Machine-learning estimates

When AgLaTe2(110) in I-42d, no. 122 is calculated with ML-RPBE, the adsorption energy of H by RPBE is 1.03 eV.
We ran ML-r2SCAN+rVV10 on a D8m W5Si3(110)/cubic RuGe(110) stack (remark: this method failed a lab check) and found that its work of separation is 4.15 J/m².
When Ga0.25In0.75As/In0.5Al0.375Ga0.125As0.875Sb0.125 (substrate: InP(001)) is calculated with ML-HSE06 + SOC (remark: this method failed a lab check), the electron barrier from the first layer into the second is 0.49 eV.
We ran ML-r2SCAN+rVV10 on the GaTe monolayer/Zn(0001) interface and found that its unrelaxed work of separation is 0.35 J/m².
When K2In2GeTeO9 in P2_1/m, no. 11 is calculated with ML-HSE06, the static dielectric constant is 9.2.
When amorphous In42Te58 is calculated with ML-r2SCAN (remark: a learned potential made the glass), the static dielectric constant is 20.4.
When V_N migration in ScTi3N4 in Pm-3m, no. 221 (path: the easiest) is calculated with ML-r2SCAN on a learned potential's paths, the migration barrier is 3.41 eV.
When Ca3Fe3Si6Au16 in P4/nmm, no. 129 is calculated with ML-r2SCAN, the formation energy is -0.32 eV/atom.
When ZrO2 with a TaZr overlayer, interfacial oxygen 2 nm⁻² is calculated with ML-r2SCAN (remark: a learned potential made the glass), the unrelaxed work of separation is 4.01 J/m².
When Si on Be's site in BeSiS3 in C2/c (in the growth that favours it most) is calculated with ML-r2SCAN with HSE06 band edges (remark: further charges may be stable), the formation energy with Fermi level in mid gap is 1.56 eV.
When CdInAlSiAs4 in P-42_1m, no. 113 is calculated with ML-r2SCANh, the static dielectric constant is 12.2.
We ran ML-r2SCAN, quasi-harmonic to first order on Sc7HfB16 in P6/mmm, no. 191 and found that its mean linear thermal expansion at 300 K by r2SCAN is 6.0 10⁻⁶/K.
When BaLi2VSe3Mo in P1 is calculated with ML-r2SCAN+rVV10, the formation energy is -1.18 eV/atom.
We ran ML-r2SCAN+D3 on amorphous silicon-selenium-sulfur (25 at.% Si, 60 at.% Se and 15 at.% S) (remark: a learned potential made the glass) and found that its formation energy is -0.33 eV/atom.
We ran ML-r2SCAN+rVV10 with HSE06 band edges on a film of Pd(111) on TiO2-terminated SrTiO3(001) and found that its electron barrier is 0.79 eV.
When the (103) surface of La2O2Se in I4/mmm (from the bulk band edges) is calculated with ML-HSE06, the ionization potential is 4.81 eV.
We ran ML-r2SCAN+rVV10 on AgCd2GaTe4 in I-42m, no. 121 (remark: without LO-TO splitting) and found that its highest zone-center phonon is 195 cm-1.
We ran ML-r2SCAN+rVV10 on Ca4As2Te in I-42d, no. 122 and found that its formation energy is -1.56 eV/atom.
When La3Fe2Si in P4/mmm, no. 123 is calculated with ML-r2SCAN, the plasma frequency is 2.85 eV.
When a S substitutional on Se in ordered ZnBeTe0.5Se1.5 in Pc, no. 7 is calculated with an ML model of the study of a defect (r2SCAN, against HSE06's band edges, with one trapped carrier's self-interaction removed) (remark: further charges may be stable), the defect's formation energy in mid-gap, under the growth that favours it is 0.21 eV.
When a Ni substitutional on Cu in NaLu2CuSe4 in R3m, no. 160 is calculated with ML-r2SCAN with HSE06 band edges (remark: further charges may be stable), the transition level above valence band (0/-1) is 1.47 eV.
We ran ML-r2SCAN on YHfGa6(101) in P4/mmm, no. 123 and found that its surface energy is 1.04 J/m2.
We ran ML-r2SCAN on CuPO3(010) in P2_1/c, no. 14 (from the bulk band edges) and found that its ionization potential is 5.78 eV.
We ran ML-r2SCAN with HSE06's shift on amorphous Ge60Se11Te29 (remark: a learned potential made the glass; this method failed a lab check) and found that its estimated Tauc gap is 0.38 eV.